Estimates, from a fitted model

Table. ML-estimated volume per atom [Å³/atom].
La₅Cu₂O₁₂ 14.59
BaZrSi₂O₇ 13.98
Li₂Sc₂GeS₆ 20.1
NaAl₂F₆ 11.82
SrCrH₆N₂O₄F₅ 10.37
Sm₂Ge₂O₇ 13.20
NiSiO₃ 10.12
trigonal EuO₈Rb₃V₂ (P3̄m1) 17.54
Zr2F2BrN3 16.21
LiAgGe₆H₆N₄ 14.09
RbNa₂Si₁₂B₃O₃₀ 12.58
monoclinic K₃Nb₆SCl₁₇ (C2/c) 24.0
SrAl₃Rh 19.71
Na₃P₇ 23.0
C₅H₁₂AlI₃P 15.24
N₅H₃Se 11.93
Rb₁₂Sc₂Pd₃Cl₃₀ 30.0
GeTe3N 26.0
La₂CI 26.9
CsNdSe₂ 34.0
V₂H₈S₂O₇ 10.91
SbSeBr₃F₅.₈₂Cl₀.₁₈ 22.8
Nd₂Y₃P₅ 23.4
CaAs₂SnH₂F₁₆ 13.92
Rb₂RuCl₆ 27.0
Sr₁₅Pb₄ 44.1
Bi₁.₇₅Gd₀.₂₅Te₁.₂S₁.₈ 28.8
Cs₆RbLi₃Ga₂F₁₆ 18.16
Li4H10N8O13 9.95
orthorhombic Zr₄PbN₆ (Pnma) 13.18
Cr₂Se₄O₁₁ 14.02
KNa₂FeC₆N₆ 16.92